{"compound": "4H-SiC (0001)/TaC interface", "method": "ML-DFT (r2SCAN)", "interfacial energy [J/m^2]": 1.81}